# Learned estimates of DFT results (not simulated directly)

hexagonal MgHfN2 [#194]
functional: ML-r2SCAN
shear modulus: 117 GPa

(2 0 -1) monoclinic TiCr4As3S surface [#12]
functional: ML-r2SCAN
vacuum work function: 4.42 eV

tetragonal cadmium tin arsenide (CdSnAs2) [#122], (2 1 1) slab
functional: ML-r2SCAN
adsorption energy E_ads of H at the r2SCAN level: -0.10 eV

InGaN (In content 6.25%)/AlGaN (Al content 68.75%) heterojunction, (10−10) orientation, at the in-plane lattice constant of ZnO
functional: ML-HSE06 with spin–orbit coupling
remark: this method failed a lab check
hole barrier from In0.0625Ga0.9375N into Al0.6875Ga0.3125N: 0.37 eV

PtSn4 on CdS(0001)
functional: ML-r2SCAN
interface energy: 0.51 J m-2

trigonal Li2Mg2SiTe [#162]
functional: ML-r2SCAN
static dielectric constant: 17.9

tetragonal V2Pd9Ag [#123]
functional: ML-r2SCAN
shear modulus: 65 GPa

(0 0 1) monoclinic Ti3Ge5Pd2Se20 surface [#6]
functional: ML-BEEF-vdW, on RPBE's structures
BEEF-vdW hydrogen adsorption energy E_ads: 0.14 eV

a-ZrO2 covered by HfSc
functional: ML-r2SCAN
remark: a learned potential made the glass; this method failed a lab check
effective metal work function: 3.63 eV

amorphous (SiO2)0.71(Bi2O3)0.258(Ga2O3)0.032
functional: ML-r²SCAN with HSE06's shift
remark: a learned potential made the glass; this method failed a lab check
predicted Eg (Tauc): 4.25 eV

Dy(10-10) (P6_3/mmc)/Zr5Te4(110) (I4/m)
functional: ML-r²SCAN+rVV10
remark: this method failed a lab check
W_sep: 1.67 J m-2

Hg0.1875Cd0.125Mg0.6875S/Si on In0.45Ga0.55As(110)
functional: ML-HSE06 with spin–orbit coupling
remark: this method failed a lab check
electron barrier from Hg0.1875Cd0.125Mg0.6875S into Si: -0.17 eV

K2Bi2US6 [C2/m], Bi on U's site
functional: ML-HSE06
remark: further charges may be stable
(+/0) CTL above the VBM: 0.58 eV

ScNbCu3Ir3 [Fmm2]
functional: ML-r2SCAN
formation enthalpy: -0.44 eV per atom

PrAgGe [F-43m]
functional: ML-r2SCAN
remark: without LO-TO splitting
highest-frequency Γ mode without LO–TO splitting: 149 cm⁻¹

ZrRuSi on diamond(111)
functional: ML-r²SCAN with HSE06 band edges
remark: this method failed a lab check
electron injection barrier: 4.18 eV

amorphous (In2O3)0.389(Al2O3)0.361(Ga2O3)0.102(ZnO)0.148
functional: ML-r²SCAN with HSE06's shift
remark: a learned potential made the glass; this method failed a lab check
predicted Eg (Tauc): 2.96 eV

Pm-3m TiIr3(110) on R-3m TlSbTe2(0001)
functional: ML-r²SCAN+rVV10 with HSE06 band edges
remark: this method failed a lab check
electron injection barrier: -0.18 eV

BaPd(010) (Cmcm)/BaSnO3(110) (Pm-3m), lattice match 2
functional: ML-r²SCAN+rVV10
remark: this method failed a lab check
W_sep: 1.40 J m-2

triclinic BaCo(SeO4)2 [#2]
functional: ML-r²SCAN+U and HSE06
high-frequency dielectric constant: 3.01

Ga(010) on top of W-terminated WC(0001)
functional: ML-r²SCAN+rVV10
remark: this method failed a lab check
W_sep: 3.43 J m-2

GaP [F-43m], Co on Ga's site
functional: ML-HSE06
remark: further charges may be stable
(+/0) CTL above the VBM: 0.01 eV

BiSbTe6 [P-6m2]
functional: ML-r²SCAN+rVV10
remark: without LO-TO splitting
highest-frequency Γ mode without LO–TO splitting: 149 cm⁻¹

β-(Al0.625Ga0.375)2O3/β-(Al0.75In0.25)2O3 heterojunction, (−201) orientation, at the in-plane lattice constant of β-Al0.75Ga1.25O3
functional: an ML model of a dielectric-dependent hybrid with spin–orbit coupling
remark: this method failed a lab check
electron barrier from β-Al1.25Ga0.75O3 into β-Al1.5In0.5O3: -0.14 eV